crystal & space group & theory & estimated band gap E$_g$ [eV] \\
\hline
Cs$_2$SnO$_4$ (cesium tin oxide) & Pnma & ML-G0W0 with spin-orbit coupling & 5.50 \\
BaGeO$_6$S & P2$_1$/m & ML-GW (G₀W₀@HSE06) & 7.29 \\